Surrogate-model predictions.

ML-r2SCAN predicts that largely disordered PbTa in contact with HfO₂ (remark: a learned potential made the glass; this method failed a lab check) has an effective work function of 4.01 eV. ML-r2SCAN gives Mg₃Mo in contact with SiO₂ (remark: a learned potential made the glass; this method failed a lab check) an effective work function of 3.36 eV. ML-r2SCAN gives CoLu in contact with HfO₂ (remark: a learned potential made the glass; this method failed a lab check) an effective work function of 3.38 eV. ML-r2SCAN predicts that crystalline Ru₃Al in contact with HfO₂, interfacial oxygen 2 nm⁻² (remark: a learned potential made the glass; this method failed a lab check) has an effective work function of 4.55 eV. ML-r2SCAN predicts that crystalline NbYN2 on amorphous ZrO2 with 7 O/nm² between them (remark: a learned potential made the glass; this method failed a lab check) has an effective work function of 4.28 eV. ML-r2SCAN predicts that largely disordered LaSr in contact with ZrO₂, interfacial oxygen 2 nm⁻² (remark: a learned potential made the glass; this method failed a lab check) has an effective work function of 3.46 eV. ML-r2SCAN predicts that Be₃Pt in contact with SiO₂ (remark: a learned potential made the glass; this method failed a lab check) has an effective work function of 4.06 eV. ML-r2SCAN gives Y₃Ti in contact with Al₂O₃, interfacial oxygen 4.5 nm⁻² (remark: a learned potential made the glass; this method failed a lab check) an effective work function of 3.25 eV.